Predictions of a model fitted to DFT for materials that may not exist (not calculations):

Compound, Theory, Result
I4/mmm BaO₂(110) with a Pm3̄m RbAu(110) overlayer, ML-r²SCAN+rVV10 with HSE06 band edges, VBO (RbAu relative to BaO₂) 2.18 eV
C2/c BiVO₄(010) with a Fm3̄m NaI(100) overlayer, ML-r²SCAN+rVV10 with HSE06 band edges, VBO (NaI relative to BiVO₄) 1.24 eV